{"formula": "TiCO4", "sg": "Pmm2", "xc": "ML-HSE06, on the structure from r2SCAN", "HSE06 electronic dielectric constant": 3.8}
{"formula": "S2BiAsSe2", "sg": "P3m1", "xc": "ML-r2SCAN+rVV10", "bulk modulus [GPa]": 31}
{"formula": "trigonal Li2CeP2(0001) on a tetragonal CuAlS2(101) substrate", "xc": "ML-r2SCAN+rVV10 with HSE06 band edges", "valence-band edge of the film above that of the substrate [eV]": 0.6}
{"formula": "V2W3O14", "sg": "Pmn21, #31", "xc": "ML-DFT (r2SCAN)", "hole effective mass [mₑ]": 3.2}
{"formula": "Fr4MnV6Te4O4", "sg": "P3m1, #156", "xc": "ML-r2SCAN+rVV10", "ΔHf [eV/atom]": -1.4}
{"formula": "1L-WS2/Nd2Ti2O7 interface", "xc": "ML-r2SCAN with hybrid band edges", "remark": "a learned potential made the glass; this method failed a lab check; 4f levels left out", "conduction-band edge of the insulator above that of the semiconductor [eV]": 2.1}
{"formula": "In0.125Ga0.875As0.25Sb0.75/InGaSb (In content 25%) on a (110) AlSb substrate", "xc": "ML-HSE06 with spin–orbit coupling", "remark": "this method failed a lab check", "valence-band edge of the first layer above that of the second layer [eV]": -0.1}
{"formula": "Al7W8TcO32", "sg": "Cm, #8", "xc": "ML-DFT (r2SCAN)", "bulk modulus [GPa]": 253}
{"formula": "U2Ru6P", "sg": "Fm-3m, #225", "case": "(111) face", "xc": "ML-DFT (r2SCAN)", "CO adsorption energy (r2SCAN) [eV]": -2.3}
{"formula": "KTaO3/NaNbO3 on a (001) SrHf0.75Ti0.25O3 substrate", "xc": "an ML model of a dielectric-dependent hybrid with spin–orbit coupling", "remark": "this method failed a lab check", "conduction-band edge of the second layer above that of the first layer [eV]": -0.4}
{"formula": "V15Si8O52(AsO4)", "sg": "P-1, #2", "xc": "ML-DFT (r2SCAN)", "conduction-band effective mass [mₑ]": 10}
{"formula": "ZnCdSe (Zn content 50%)/ZnTeSe (Se content 18.75%) on a (001) In0.96Ga0.04P substrate", "xc": "ML-HSE06 with spin–orbit coupling", "remark": "this method failed a lab check", "conduction-band edge of the second layer above that of the first layer [eV]": 1.0}